Approximate values from a learned model for real and hypothetical materials:

Ir4NiY2Ge3 [P-4m2, no. 115] | ML-r2SCAN | interband ε2 at 3 eV: 12.7
Ti2Rh3Ge [Fmmm] | ML-r2SCAN | interband ε2 at 0.75 eV: 41.8
InFe3Mg2 [R-3m, no. 166] | ML-r2SCAN | cohesive energy (E_coh): 3.19 eV/atom
GaCo3Mo2 [P-42m, no. 111] | ML-r2SCAN | LSPR quality factor −ε′/ε″ (λ = 633 nm): 0.02